Rough figures, taken from calculations and perturbed at random.

Property: shift in the Schottky barrier for electrons; system: B in a void of the film (site 3, with 3 Ti, 4 Ge and 1 Si as neighbours) at a contact of amorphous Ti0.50(Si,Ge)0.50 on Si0.5Ge0.5, sample 16; approximate r2SCAN (Ansatz, unrelaxed) value: 0.0 eV.
Applied to the As_Si defect coordinated to 1 Co and 3 Si at site 1 in plane 1 of Si/a-Co0.50Si0.50 junction sample 2, approximate HSE06 with spin–orbit coupling gives the shift in the Schottky barrier for electrons as -0.32 eV.
As for Sn for Si in plane 3 (site 1, with 1 Ge and 3 Si as neighbours) at a contact of amorphous Ti0.50(Si,Ge)0.50 on Si0.5Ge0.5, sample 13, the shift in the Schottky barrier for electrons with approximate r2SCAN (Ansatz, on VASP's structure, force limit: 0.01, spin orbit: False) comes out at about 0.0 eV.
The approximate r2SCAN (Ansatz, on VASP's structure) number for the shift in the Schottky barrier for electrons of B_Si at the a-Ti0.50Si0.50/Si contact (plane 3, site 2, 4 Si neighbours, sample 10) is 0.6 eV.
We report the approximate r2SCAN (VASP, relaxed) shift in the Schottky barrier for electrons for Ga for Si in plane 3 (site 1, with 3 Ge and 1 Si as neighbours) at a contact of amorphous Ti0.50(Si,Ge)0.50 on Si0.5Ge0.5, wide sample 7 as about 0.34 eV.
With exchange and correlation described by approximate r2SCAN (Ansatz, on VASP's structure), the shift in the Schottky barrier for electrons for Ga_Si at the a-Ti0.50Si0.50/Si contact (plane 3, site 1, 4 Si neighbours, sample 26) is about 0.2 eV.
For In for Si in plane 4 (site 1, with 4 Si as neighbours) at a contact of amorphous Ti0.50Si0.50 on Si, sample 11, we find the approximate HSE06 (Ansatz, unrelaxed) shift in the Schottky barrier for electrons to be about 0.67 eV.
Turning to B_Si at the a-Ti0.50Si0.50/Si contact (plane 5, site 2, 4 Si neighbours, sample 5), the approximate HSE06 (VASP, unrelaxed, k points: 2) shift in the Schottky barrier for electrons amounts to 1.1 eV.
Property: shift in the Schottky barrier for electrons; system: Ga_Ge at the a-Ti0.33(Si,Ge)0.67/Si0.5Ge0.5 interface (layer 1, site 3, neighbors: 1 Ti + 2 Ge + 1 Si, sample 2); approximate r2SCAN (Ansatz, unrelaxed, k points: 2) value: 0.2 eV.
Approximate r2SCAN (VASP, unrelaxed, k points: 3) predicts the shift in the Schottky barrier for electrons for P replacing Si in atomic layer 3 of the interface between amorphous Ti0.50(Si,Ge)0.50 and Si0.5Ge0.5 (site 1, coordinated to 1 Ge and 3 Si, wide sample 10) to be -0.42 eV.
With the approximate r2SCAN (VASP, relaxed) functional, the shift in the Schottky barrier for electrons for the C_Si defect coordinated to 2 Ge and 2 Si at site 1 in plane 4 of Si0.5Ge0.5/a-Ti0.62(Si,Ge)0.38 junction sample 3 works out to about -0.1 eV.
The approximate r2SCAN (VASP, relaxed, k points: 4) shift in the Schottky barrier for electrons for the P_Si defect coordinated to 4 Ti and 2 Si at site 3 in plane 1 of Si/a-Ti0.50Si0.50 junction sample 7 is about 0.04 eV.
The table lists the approximate HSE06 with spin–orbit coupling shift in the Schottky barrier for electrons for In_Si at the a-Ti0.33Si0.67/Si contact (plane 4, site 4, 4 Si neighbours, sample 2) as 0.5 eV.
For reference, the approximate r2SCAN (VASP, relaxed) shift in the Schottky barrier for electrons for Al_Si at the a-Mo0.33Si0.67/Si contact (plane 3, site 1, 4 Si neighbours, sample 1) is about 0.4 eV.
